Estimated by a model fitted to DFT

I4/mcm Hf2Si(101) on Cmcm NbB(001) by ML-estimated r²SCAN+rVV10 → work of separation 4.51 J m-2
Pm-3m RuAl(100) on F-43m NbRuSb(110) by ML-estimated r²SCAN+rVV10 (remark: this method failed a lab check: work of separation) → work of separation 4.38 J m-2